# Learned estimates of DFT results for materials that may not exist

With ML-r2SCAN+rVV10 with HSE06 band edges, we obtain for P4/mmm CoPt (101)/R3̄m ScAlCO (011̄2) (remark: this method failed a lab check) a ΦBn of 0.8 eV.
Calculations on a N atom occupying a Se lattice site (N_Se) in monoclinic ordered AgGaSe₀.₅S₁.₅ (C2, #5) (Δμ at the growth limit of lowest defect ΔHf) with ML-r2SCAN with HSE06 band edges (remark: further charges may be stable) yield a ΔHf (EF = E_VBM + Eg/2) of 2.5 eV.
With ML-r²SCAN, we obtain for triclinic ordered Li₄Al₃Hf₃Ta₀.₅Nb₄.₅O₂₅ (P1, #1) (remark: without LO-TO splitting) a maximum zone-center phonon frequency (no LO-TO splitting) of 915 cm⁻¹.
Calculations on monoclinic K₆HF₅ (C2/m, #12) with ML-r²SCAN yield an effective hole mass of 18 m_0.
With ML-r2SCAN+rVV10 with HSE06 band edges, we obtain for Fm-3m Al(110) on P63mc BeO(11-20) (remark: this method failed a lab check) a ΦBn of 4.4 eV.
Calculations on hexagonal KSr(CO₃)F (P6̄m2, #187) with ML-r²SCAN (remark: without LO-TO splitting) yield a maximum zone-center phonon frequency (no LO-TO splitting) of 1446 cm⁻¹.
Calculations on Al₀.₆₁Si₀.₃₁Ta₀.₀₈O₁.₇₃₅ glass with an ML model of a learned potential yield a density ρ of 3.1 g/cc.
Calculations on a cubic ScVTa₂(311) slab (Fm3̄m, #225) with ML-r²SCAN yield a surface energy per unit area of 1.9 J m⁻².